Surrogate-model predictions

* tetragonal BiOF (001) grown on λ-LaBO₃ (101): ML-predicted r²SCAN+rVV10 interfacial work of separation 0.56 J m⁻²
* hexagonal In₂Se₃ (101̄0) grown on tetragonal AgInS₂ (110): ML-predicted r²SCAN+rVV10 interfacial work of separation 0.45 J m⁻²
* orthorhombic LaRh (010) grown on chalcopyrite CuInTe₂ (103): ML-predicted r²SCAN+rVV10 (remark: this method failed a lab check: work of separation) interfacial work of separation 1.41 J m⁻²
* monoclinic As₂Se₃ (010) grown on orthorhombic SrZrO₃ (010): ML-predicted r²SCAN+rVV10 interfacial work of separation 0.54 J m⁻²
* tetragonal TaAs (001) grown on hexagonal Pt₂Ge (101̄0): ML-predicted r²SCAN+rVV10 interfacial work of separation 4.49 J m⁻²
* Cmcm ScGe(001) on P-6m2 ZrTe(10-10): ML-predicted r²SCAN+rVV10 interfacial work of separation 0.88 J m⁻²
* Fm-3m Ag(111) on Fdd2 Sr3P4(010): ML-predicted r²SCAN+rVV10 (remark: this method failed a lab check: work of separation) interfacial work of separation 0.99 J m⁻²
* hexagonal WC (112̄0) grown on cubic BaNbO₃ (110): ML-predicted r²SCAN+rVV10 interfacial work of separation 1.9 J m⁻²
* Im-3m Cs(100) on Im-3m Ir3Ge7(100): ML-predicted r²SCAN+rVV10 interfacial work of separation 1.42 J m⁻²
* Fm-3m Cu(100) on Fm-3m Rb2S(110): ML-predicted r²SCAN+rVV10 (remark: this method failed a lab check: work of separation) interfacial work of separation 0.82 J m⁻²
* tetragonal Sn (100) grown on cubic Ti₂C (100): ML-predicted r²SCAN+rVV10 interfacial work of separation 2.51 J m⁻²
* Fm-3m Ni(111) on P4/mmm MnPd(110): ML-predicted r²SCAN+rVV10 interfacial work of separation 3.73 J m⁻²
* Pm-3m NdZn(100) on Fm-3m ThP(100): ML-predicted r²SCAN+rVV10 interfacial work of separation 1.8 J m⁻²
* P-6m2 WC(11-20) on R3m BaTiO3(11-20): ML-predicted r²SCAN+rVV10 (remark: this method failed a lab check: work of separation) interfacial work of separation 1.58 J m⁻²
* hexagonal Ru (101̄0) grown on tetragonal Zr₂Si (101): ML-predicted r²SCAN+rVV10 interfacial work of separation 5.16 J m⁻²
* I4/mcm Ta2B(211) on P4/mmm BaNb4O6(001): ML-predicted r²SCAN+rVV10 interfacial work of separation 2.22 J m⁻²
* Bi(0001) on ZrO2(001) (tetragonal zirconia structure): ML-predicted r²SCAN+rVV10 (remark: this method failed a lab check: a work of adhesion's change between two substrates) interfacial work of separation 0.34 J m⁻²
* hexagonal Be (101̄1) grown on tetragonal CuGaSe₂ (110): ML-predicted r²SCAN+rVV10 (remark: this method failed a lab check: work of separation) interfacial work of separation 1.13 J m⁻²
* hexagonal Nb₃S₄ (101̄0) grown on L12 Ni₃Si (110): ML-predicted r²SCAN+rVV10 interfacial work of separation 2.64 J m⁻²
* P6/mmm NbAu2(10-11) on Pnma Co2Si(101): ML-predicted r²SCAN+rVV10 interfacial work of separation 3.74 J m⁻²
* body-centered cubic V (100) grown on rhombohedral InF₃ (112̄0): ML-predicted r²SCAN+rVV10 (remark: this method failed a lab check: work of separation) interfacial work of separation 2.55 J m⁻²
* hexagonal CuS (0001) grown on cubic PbTe (110): ML-predicted r²SCAN+rVV10 (remark: this method failed a lab check: work of separation) interfacial work of separation 0.8 J m⁻²
* cubic Nb₃Ge (110) grown on tetragonal Ti₃Ge (110): ML-predicted r²SCAN+rVV10 interfacial work of separation 3.96 J m⁻²
* Pm-3m TmAu(100) on P63/mcm Y5Si3(10-10): ML-predicted r²SCAN+rVV10 interfacial work of separation 2.86 J m⁻²